Estimates from a network trained on simulations for materials that may not exist:

[ML-r²SCAN+rVV10] NaYTe2 (R-3m): shear elastic modulus = 22.2 GPa
[ML-DFT (r2SCAN)] SiAl(PO4)3 (C2): shear elastic modulus = 36.4 GPa